These calculated values have been blurred a little, so none is exact

{"compound": "Al2O3", "space_group": "C2/m", "system": "S migration by the interstitial mechanism, θ-phase, charge 0", "method": "approximate hybrid DFT (HSE06)", "barrier to migration in the [0 1 0] direction [eV]": 0.32}
{"compound": "fcc iridium", "system": "Ir-vacancy-assisted migration of Ir-site vanadium", "method": "approximate DFT (r2SCAN)", "migration energy (E_m) for three-dimensional transport [eV]": 2.95}
{"compound": "rock-salt magnesium oxide", "system": "Mn diffusing interstitially, q=+2, unpaired electrons: 5", "method": "approximate DFT (r2SCAN)", "migration energy (E_m) for three-dimensional transport [eV]": 0.88}
{"compound": "hcp ruthenium", "system": "F diffusing interstitially", "method": "approximate DFT (r2SCAN)", "barrier to migration in the [0 0 1] direction [eV]": 0.78}
{"compound": "bulk 2H-tungsten disulfide", "system": "Br diffusing interstitially, q=-1", "method": "approximate DFT (r2SCAN)", "remark": "r2SCAN's barrier changed by -0.40 eV from the smaller supercell to the larger, so it may not be converged in the cell's size", "E_m in the (0 0 1) plane [eV]": 0.88}
{"compound": "zinc-blende indium phosphide", "system": "Pt diffusing interstitially, q=+1, unpaired electrons: 1", "method": "approximate hybrid DFT (HSE06)", "migration energy (E_m) for three-dimensional transport [eV]": 0.64}
{"compound": "bulk 2H-tungsten diselenide", "system": "Fe diffusing interstitially, q=+1, unpaired electrons: 3", "method": "approximate hybrid DFT (HSE06)", "E_m in the (0 0 1) plane [eV]": 0.4}